Q: What does ML-r2SCAN+rVV10 give for Ca5GeP2 [P212121, no. 19] (temperature: 300)?
A: The r2SCAN-BTE orientationally averaged lattice thermal conductivity at 300 K in the isotopically pure limit is 1.68 W/m·K.

Q: What does ML-r2SCAN+rVV10 give for MgZn2CdSe4 [I-42m] (at 300 K)?
A: The monoisotopic lattice thermal conductivity is 7.1 W/m·K.

Q: What does ML-r2SCAN+rVV10 give for Ba2CdPSb [P21/m, no. 11] (temp. 300 K)?
A: The monoisotopic lattice thermal conductivity is 1.41 W/m·K.

Task: estimate the ML-r2SCAN+rVV10 result for Al3Si4Sb3 [Pca21].
Answer: r2SCAN-BTE orientationally averaged lattice thermal conductivity at 300 K in the isotopically pure limit 21.8 W/m·K

Task: estimate the ML-r²SCAN result for Ca3LiN5Ti2 [C2/c, no. 15].
Answer: r2SCAN-BTE orientationally averaged lattice thermal conductivity at 300 K in the isotopically pure limit 3.4 W/m·K

Q: What does ML-r²SCAN give for Be2OS [I-42d] (at 300 K)?
A: The monoisotopic lattice thermal conductivity is 78 W/m·K.

Task: estimate the ML-r2SCAN+U result for Ga4O9Y2 [Pa-3, no. 205] (temp. 300 K).
Answer: monoisotopic lattice thermal conductivity 2.77 W/m·K

Task: estimate the ML-r²SCAN result for Zn7Ga7Cu3As4S13 [R3m] (at 300 K).
Answer: monoisotopic lattice thermal conductivity 7.6 W/m·K

Task: estimate the ML-r²SCAN result for Bi2GeLa2O10Ti [P63/mmc, no. 194].
Answer: r2SCAN-BTE orientationally averaged lattice thermal conductivity at 300 K in the isotopically pure limit 2.25 W/m·K

Task: estimate the ML-r²SCAN result for O6Sr2TcY [P43212, no. 96].
Answer: r2SCAN-BTE orientationally averaged lattice thermal conductivity at 300 K in the isotopically pure limit 2.31 W/m·K

Q: What does ML-r²SCAN give for C9H12N2O [P21, no. 4] (temp. 300 K)?
A: The monoisotopic lattice thermal conductivity is 1.64 W/m·K.

Q: What does ML-r2SCAN+rVV10 give for zinc gallium selenide [I-4, no. 82] (temp. 300 K)?
A: The monoisotopic lattice thermal conductivity is 9.1 W/m·K.